Formula & Space group & System & Theory & Result \\
\hline
monoclinic Na$_{3}$Sc(BO$_{3}$)$_{2}$ & P2$_{1}$/c & - & ML-r2SCAN & phonon cut-off frequency ν$_{max}$ 1421 cm⁻¹ \\
rhombohedral Si$_{8}$B$_{3}$P & R3m & calculated at 300 K & ML-r2SCAN & wavenumber below which vibrational modes carry 50% of the heat current 117 cm⁻¹ \\
Na2MgPuSe4 & I41/a & - & ML-r2SCAN+rVV10 & energy difference from the first conduction band to the next with the same spin 0.01 eV \\
monoclinic BNH$_{3}$F$_{6}$ & C2/c & - & ML-r2SCAN+rVV10 & VB1–VB2 splitting 0.000 eV \\
MgAu(110) deposited on AuSn$_{4}$(010) & - & - & ML-r2SCAN+rVV10 & contact potential difference Φ(MgAu) − Φ(AuSn$_{4}$) -0.11 eV \\
monoclinic S$_{12}$H$_{14}$Cl$_{4}$CuF$_{2}$N$_{2}$ & P2$_{1}$/c & - & ML-r2SCAN+rVV10 & Poisson's ratio (μ) 0.312 \\
Ta3CrS8 & Ama2 & - & ML-r2SCAN+rVV10 & density of states at the Fermi level 0.284 per eV per atom \\
GaAsSb (Sb content 43.75%)/InAlP (In content 12.5%) heterojunction grown on AlAs(001) & - & - & ML-HSE06+SOC & estimated band gap of In$_{0.125}$Al$_{0.875}$P 1.95 eV \\
Fm-3m KBr(100) on P-3m1 Pr2O2S(0001) & - & - & ML-r2SCAN+rVV10 & potential step due to the interface dipole -0.58 eV \\
rhombohedral RhRe$_{3}$C & R-3m & - & ML-r2SCAN & C$_{11}$ 625 GPa \\
rhombohedral CoFe$_{2}$TcO$_{6}$ & R3 & - & ML-r2SCAN+U & estimated volume deformation potential of the band gap a$_{V}$ 1.21 eV \\
Sc3Sb2P & P-3m1 & - & ML-HSE06 & estimated energy gap including spin-orbit interaction 0.00 eV \\
La2IrAg & Pnma & - & ML-r2SCAN & imaginary part of the interband dielectric function at 1.25 eV 25.8 \\
Sn2AlFeO5 & Pnma & at 300 K & ML-r2SCAN+U & median lifetime of heat-carrying phonons 13.8 ps \\
tetragonal Na$_{2}$AgSn$_{2}$ & I4$_{1}$/amd & - & ML-r2SCAN & ρ$_{0λ}$ along the best axis 22.1 ×10⁻¹⁶ Ω m² \\
orthorhombic Mg$_{2}$Cr$_{3}$ & Cmce & - & ML-r2SCAN & ferromagnetic stabilization energy relative to the lowest competing magnetic order -250 meV per magnetic atom \\